{"formula": "manganese vanadium fluoride MnV2F12", "sg": "R-3, #148", "xc": "ML-r²SCAN+U", "remark": "without LO-TO splitting", "highest zone-center phonon frequency [cm-1]": 735}
{"formula": "Zr-Ag-Hg compound ZrAgHg", "sg": "Pnma, #62", "xc": "ML-r2SCAN meta-GGA", "remark": "without LO-TO splitting", "highest zone-center phonon frequency [cm-1]": 185}